Estimated by a model fitted to DFT

[ML-r²SCAN+rVV10] Ga(010) on ZrO2(111) (baddeleyite structure) (remark: this method failed a lab check: a work of adhesion's change between two substrates): ideal work of separation (W_sep) = 0.69 J/m^2
[ML-r²SCAN+rVV10] I-42d MgGeP2 (001)/P6_3/mmc MgMoN2 (10-12) junction: separation work = 1.99 J/m^2
[ML-r²SCAN+rVV10] I4/mmm Pa (110)/P6_3/mmc WSe2 (0001) junction (remark: this method failed a lab check: work of separation): separation work = 1.49 J/m^2
[ML-r²SCAN+rVV10] P63/mmc Ru(0001) on Pm-3m VIr3(110): separation work = 5.09 J/m^2
[ML-r²SCAN+rVV10] Fm-3m K2Te(110) on Pbam PbZrO3(100): separation work = 0.65 J/m^2
[ML-r²SCAN+rVV10] C2/m Ni3Sn4 (001)/P-6m2 NbN (10-11) junction: separation work = 2.95 J/m^2
[ML-r²SCAN+rVV10] Fm-3m Ir(110) on Pm-3m CoAl(110): separation work = 5.34 J/m^2
[ML-r²SCAN+rVV10] Fd-3m YPt2(110) on Fd-3m YIr2(110): separation work = 4.45 J/m^2
[ML-r²SCAN+rVV10] P-3m1 Ta2C (01-11)/C2/m ZnV2O6 (201) junction (remark: this method failed a lab check: work of separation): separation work = 2.61 J/m^2
[ML-r²SCAN+rVV10] P42/mnm TiO2(100) on P-1 HfZrO4(110) [baddeleyite (110)]: separation work = 1.29 J/m^2
[ML-r²SCAN+rVV10] La (001)/YVO4 (110) (zircon type) (remark: this method failed a lab check: a work of adhesion's change between two substrates): ideal work of separation (W_sep) = 1.49 J/m^2
[ML-r²SCAN+rVV10] I-42d AgAlTe2 (110)/Fm-3m LiCl (100) junction: separation work = 0.18 J/m^2